Estimated by a model fitted to DFT

Task: estimate the ML-r2SCAN+rVV10 result for a film of trigonal Cs2PtC2 (10-10) on orthorhombic AlGaN2 (100) [wurtzite (11-20)].
Answer: work of separation W_sep 0.61 J/m²

Q: What does ML-r2SCAN+rVV10 give for a film of tetragonal MoSi2 (101) on fcc Cu (111)?
A: The work of separation W_sep is 3.53 J/m².

Q: What does ML-r2SCAN+rVV10 give for the interface between CuAu (101) and Li2O (111) (antifluorite type) (remark: this method failed a lab check: a work of adhesion's change between two substrates)?
A: The work of separation W_sep is 0.68 J/m².

Q: What does ML-r2SCAN+rVV10 give for a film of tetragonal YSi2 (103) on cubic BaO (100) (remark: this method failed a lab check: work of separation)?
A: The work of separation W_sep is 0.87 J/m².

Task: estimate the ML-r2SCAN+rVV10 result for a film of monoclinic Ir4Si5 (001) on hexagonal TaB2 (10-11).
Answer: work of separation W_sep 2.84 J/m²

Task: estimate the ML-r2SCAN+rVV10 result for a film of orthorhombic Ti9Se2 (010) on cubic YIr2 (100).
Answer: work of separation W_sep 3.1 J/m²

Q: What does ML-r2SCAN+rVV10 give for Fm-3m ThN(111) on Fm-3m ThGe(100)?
A: The work of separation W_sep is 2.35 J/m².

Task: estimate the ML-r2SCAN+rVV10 result for a film of hexagonal Hf (0001) on cubic GaP (110) (remark: this method failed a lab check: work of separation).
Answer: work of separation W_sep 2.83 J/m²

Q: What does ML-r2SCAN+rVV10 give for a film of bcc W (100) on cubic HfB12 (100)?
A: The work of separation W_sep is 5.47 J/m².

Q: What does ML-r2SCAN+rVV10 give for a film of CsCl-type NdZn (110) on AlB2-type YSi2 (11-20)?
A: The work of separation W_sep is 1.93 J/m².

Q: What does ML-r2SCAN+rVV10 give for Ccce AuSn4(110) on Pm-3n V3Si(110)?
A: The work of separation W_sep is 3.41 J/m².

Q: What does ML-r2SCAN+rVV10 give for a film of antiperovskite Sr3BiN (110) on rhombohedral RbSmO2 (10-14)?
A: The work of separation W_sep is 0.57 J/m².

Q: What does ML-r2SCAN+rVV10 give for P42/mnm RuO2(101) on Fm-3m TbTe(100)?
A: The work of separation W_sep is 2.39 J/m².

Q: What does ML-r2SCAN+rVV10 give for a film of hexagonal V2AlC (10-10) on orthorhombic Cr3C2 (101)?
A: The work of separation W_sep is 4.62 J/m².

Task: estimate the ML-r2SCAN+rVV10 result for Fd-3m ZrW2(111) on Fm-3m PmPo(100).
Answer: work of separation W_sep 2.54 J/m²

Q: What does ML-r2SCAN+rVV10 give for a film of tetragonal SrGa4 (101) on tetragonal Bi2O2Se (101) (remark: this method failed a lab check: work of separation)?
A: The work of separation W_sep is 1.02 J/m².

Q: What does ML-r2SCAN+rVV10 give for the interface between Sr (111) and Ti2N (101) (anti-rutile type) (remark: this method has passed no lab check, and failed one on pairs that react)?
A: The work of separation W_sep is 1.48 J/m².

Task: estimate the ML-r2SCAN+rVV10 result for a film of WC-type MoP (10-10) on trigonal SrMg2N2 (0001) (remark: this method failed a lab check: work of separation).
Answer: work of separation W_sep 1.69 J/m²

Q: What does ML-r2SCAN+rVV10 give for a film of tetragonal Mo5Ge3 (101) on tetragonal SnO2 (101) (remark: this method failed a lab check: work of separation)?
A: The work of separation W_sep is 2.85 J/m².

Task: estimate the ML-r2SCAN+rVV10 result for a film of D03 LaMg3 (111) on cubic V3Ge (110).
Answer: work of separation W_sep 2.87 J/m²

Q: What does ML-r2SCAN+rVV10 give for P42/mnm TaO2(110) on P21/c MoO2(010)?
A: The work of separation W_sep is 1.5 J/m².

Task: estimate the ML-r2SCAN+rVV10 result for a film of δ-Ni2Si (001) on rhombohedral LiCoO2 (0001) (remark: this method failed a lab check: work of separation).
Answer: work of separation W_sep 1.53 J/m²

Q: What does ML-r2SCAN+rVV10 give for the interface between AgMg (110) and TiN (001) (rock salt type) (remark: this method has passed no lab check, and failed one on pairs that react)?
A: The work of separation W_sep is 1.17 J/m².

Task: estimate the ML-r2SCAN+rVV10 result for F-43m SiC(111)B on R3m MoS2(0001).
Answer: work of separation W_sep 0.62 J/m²

Task: estimate the ML-r2SCAN+rVV10 result for a film of rhombohedral CaCO3 (0001) on rhombohedral RbLaS2 (0001).
Answer: work of separation W_sep 0.33 J/m²

Q: What does ML-r2SCAN+rVV10 give for the interface between Ca (111) and HfSi (210) (FeB type) (remark: this method has passed no lab check, and failed one on pairs that react)?
A: The work of separation W_sep is 1.86 J/m².

Task: estimate the ML-r2SCAN+rVV10 result for the interface between Al (001) and PbF2 (110) (fluorite type) (remark: this method failed a lab check: a work of adhesion's change between two substrates).
Answer: work of separation W_sep 0.84 J/m²

Task: estimate the ML-r2SCAN+rVV10 result for Ru(0001) on Na2O(110) (antifluorite structure) (remark: this method failed a lab check: a work of adhesion's change between two substrates).
Answer: work of separation W_sep 1.24 J/m²

Q: What does ML-r2SCAN+rVV10 give for a film of rhombohedral CuInO2 (01-12) on cubic K2PdCl6 (111)?
A: The work of separation W_sep is 0.79 J/m².

Q: What does ML-r2SCAN+rVV10 give for a film of cubic PdCu3 (111) on cubic FeNi3 (111)?
A: The work of separation W_sep is 4.18 J/m².

Task: estimate the ML-r2SCAN+rVV10 result for a film of cubic Nb3Pt (100) on HfO2 (010) (Pbca) (remark: this method failed a lab check: work of separation).
Answer: work of separation W_sep 2.84 J/m²

Task: estimate the ML-r2SCAN+rVV10 result for Pm-3m FeNi3(111) on Pm-3m Pd3Sn(111).
Answer: work of separation W_sep 3.38 J/m²